{"compound": "triclinic Ti2Nb2Zn3GeO14", "space_group": "P1", "method": "ML-r2SCAN + spin-orbit coupling", "spin-splitting parameter α of the valence band [eV Å]": 0.088}
{"compound": "monoclinic As6SnSe10", "space_group": "C2/c", "method": "ML-r2SCAN+rVV10", "VB1–VB2 splitting [eV]": 0.03}
{"compound": "TaRh2", "space_group": "I41/amd", "method": "ML-r2SCAN", "C44 [GPa]": 132}
{"compound": "amorphous Fe87Hf4P9", "method": "ML-r2SCAN", "remark": "a learned potential made the glass", "mean number of nearest neighbours": 13}
{"compound": "hexagonal Cd3BSb3", "space_group": "P6_3/m", "method": "ML-HSE06", "estimated smallest direct gap [eV]": 0.8}
{"compound": "AlAu4Cu2Ga", "space_group": "R-3m", "method": "ML-r2SCAN", "smallest principal Drude plasma energy ħω_p [eV]": 7.6}
{"compound": "monoclinic Sr2IrSiSe6", "space_group": "P2_1", "method": "ML-r2SCAN", "C13 [GPa]": 28}
{"compound": "trigonal strontium plutonium rhenium nitride (Sr3PuRe2N8)", "space_group": "P-3m1", "method": "ML-r2SCAN", "Fröhlich coupling constant α for electrons": 4}
{"compound": "orthorhombic tungsten fluoride (WF4)", "space_group": "P2_12_12_1", "method": "ML-r2SCAN+rVV10 shifted to the HSE06 gap", "V-number": 18}
{"compound": "orthorhombic magnesium lithium sulfide (MgLi4S3)", "space_group": "Cmcm", "method": "ML-r2SCAN", "pressure coefficient of the band gap dE_g/dP [meV/GPa]": -13}
{"compound": "orthorhombic calcium hafnium oxide (Ca4Hf3O10)", "space_group": "Cmce", "method": "ML-r2SCAN shifted to the HSE06 gap", "refractive index for 589 nm light polarised parallel to the c-axis": 1.9}
{"compound": "orthorhombic GaSbS4", "space_group": "Imma", "method": "ML-r2SCAN + spin-orbit coupling", "band gap Eg including spin-orbit coupling (r2SCAN) [eV]": 0.2}
{"compound": "IrGa–ZnSe(110) interface", "method": "ML-r2SCAN with HSE06 band edges", "remark": "this method failed a lab check", "p-type Schottky barrier height [eV]": 1.3}
{"compound": "monoclinic Ba3O2Cl", "space_group": "C2/m", "method": "ML-r2SCAN", "C11 [GPa]": 78}
{"compound": "orthorhombic cesium rubidium titanium oxide (CsRbTiO3)", "space_group": "Cmcm", "system": "at 300 K", "method": "ML-r2SCAN", "lattice thermal diffusivity αL [mm²/s]": 1.3}
{"compound": "tetragonal CaN4Pt2", "space_group": "I4/mmm", "method": "ML-r2SCAN", "imaginary permittivity ε″ at 633 nm": 7}
{"compound": "rhombohedral Ta-Nb-Co compound Ta4Nb3Co6", "space_group": "R-3m", "method": "ML-r2SCAN", "energy by which FM order is favored over the best competing order [meV per magnetic atom]": -18}
{"compound": "SrCoOSe", "space_group": "P63mc", "method": "ML-r2SCAN+rVV10", "largest local moment [μB]": 2.2}
{"compound": "cubic Zr-Ti-W-Nb compound ZrTiWNb", "space_group": "F-43m", "method": "ML-r2SCAN", "minimum reflectance of the dip [%]": 47}
{"compound": "orthorhombic Ca-Ga-Al compound CaGa2Al", "space_group": "Pnma", "method": "ML-r2SCAN", "optical reflectivity R at 633 nm [%]": 52}
{"compound": "Al3Ga4Co2Sn3", "space_group": "P-42m", "method": "ML-r2SCAN", "modulus of hydrostatic compression [GPa]": 85}
{"compound": "CrGa12Al3", "space_group": "P4/mmm", "method": "ML-r2SCAN", "Young's modulus [GPa]": 41}
{"compound": "orthorhombic Nd-Mg-Sr compound NdMg5Sr", "space_group": "Cmcm", "method": "ML-r2SCAN", "optical reflectivity R at 550 nm [%]": 66}
{"compound": "cubic lithium magnesium iridium hydride (LiMgIrH6)", "space_group": "P-43m", "method": "ML-r2SCAN", "density of states effective mass of holes [m_0]": 10}
{"compound": "spinel Ni3S4", "system": "neutral missing Ni atom (VNi), Ni-rich", "method": "ML-r2SCAN", "formation energy before relaxation [eV]": 1.9}
{"compound": "AgZr4Te4", "space_group": "I-42m", "method": "ML-r2SCAN", "L*": 69}
{"compound": "tetragonal ruthenium gallium germanide (Ru6GaGe)", "space_group": "P4/mmm", "method": "ML-r2SCAN", "spin polarisation P(EF) [%]": -5}
{"compound": "orthorhombic Nd-Mg-Ni compound Nd3MgNi3", "space_group": "C222_1", "method": "ML-r2SCAN", "product of bulk resistivity and mean free path (ρ0λ) along the optimal axis [×10⁻¹⁶ Ω m²]": 18}
{"compound": "trigonal lanthanum cobalt copper germanide (La2Co7Cu3Ge5)", "space_group": "P-3m1", "method": "ML-r2SCAN", "resistivity–mean free path product along the worst axis [×10⁻¹⁶ Ω m²]": 48}
{"compound": "Y6O5Zr", "space_group": "Cmmm", "method": "ML-r2SCAN", "maximum Drude plasma frequency [eV]": 3.0}
{"compound": "amorphous Hf0.47Zr0.32Si0.21O1.217N0.522", "method": "ML-r2SCAN+rVV10", "remark": "a learned potential made the glass", "cation coordination number (mean)": 5.7}
{"compound": "orthorhombic CsO(010)/tetragonal CuAu(110) stack", "method": "ML-r2SCAN+rVV10", "minimum interfacial distance [Å]": 2.6}